Output of a DFT surrogate

According to ML-r²SCAN, AlLi3CaC18As (P3m1) has an enthalpy of formation of -0.17 eV/atom.

At the ML-r²SCAN level, Mg2Ga2O5 (P-1) shows an enthalpy of formation of -2.48 eV/atom.

According to ML-r2SCAN+rVV10, Mg2MnI6 (P-31m) has an enthalpy of formation of -1.09 eV/atom.

According to ML-r2SCAN+U, Ni3DyAlGe3O12 (P-42m) has an enthalpy of formation of -2.18 eV/atom.

At the ML-r²SCAN level, BeAl4S7 (C2/m) shows an enthalpy of formation of -1.12 eV/atom.

According to ML-r2SCAN+rVV10, WTe5O18 (P-3) has an enthalpy of formation of -1.21 eV/atom.

At the ML-r²SCAN level, La2AuGa7 (P-4m2) shows an enthalpy of formation of -0.62 eV/atom.

According to ML-HSEsol, Ga4SiTe4 (I-4) has an enthalpy of formation of -0.31 eV/atom.

At the ML-r²SCAN level, Zr25Te48 (P-31m) shows an enthalpy of formation of -1.05 eV/atom.

According to ML-r2SCAN+rVV10, PbGe2Cl6 (R-3) has an enthalpy of formation of -1.05 eV/atom.

At the ML-r²SCAN level, Mn2Pd3Pb (P4/nmm) shows an enthalpy of formation of -0.38 eV/atom.

According to ML-r²SCAN, RbLuYSbO6 (C2) has an enthalpy of formation of -2.78 eV/atom.

According to ML-r²SCAN, Ba3Al6Si6Ir8Rh (I4/mmm) has an enthalpy of formation of -0.93 eV/atom.

According to ML-r²SCAN, YScFe2C3 (C2/m) has an enthalpy of formation of -0.24 eV/atom.

At the ML-r²SCAN level, Lu6Zn(SO4)4·2H2O (P-1) shows an enthalpy of formation of -2.48 eV/atom.

At the ML-r²SCAN level, RuNi4Nb8 (I4/mmm) shows an enthalpy of formation of -0.16 eV/atom.